| Compound | Space group | Theory | Slope of ln(magnetic moment) vs. ln(volume) |
|---|---|---|---|
| Ba$_9$Co$_2$Mn$_5$O$_{21}$ | C2/c | ML-r²SCAN+U | 0.25 |
| V$_2$GeO$_4$ | Pnma | ML-r²SCAN+U | 0.23 |
| Ca$_2$NiN$_3$ | C2/c | ML-r2SCAN meta-GGA | 1.46 |
| LiVTiO$_6$ | P4$_2$nm | ML-r²SCAN+U | 0.47 |